BaHgP2O7 (P-1) | ML-r²SCAN | electronic part of the relative permittivity (ε_el): 3.15